Surrogate-model predictions

rhombohedral Bi4Se3(0001)/hexagonal AgCoO2(0001) stack / estimated r²SCAN+rVV10 (remark: this method failed a lab check: work of separation) / work of separation per unit area 1.35 J/m2